Output of a DFT surrogate for possibly hypothetical materials

ML-r2SCAN run on ScZn2CuS4 (I-42m) finished: modulus of rigidity (G) = 21.1 GPa
ML-r2SCAN run on VHfSrNaO6 (F-43m) finished: r2SCAN electronic dielectric constant = 5.77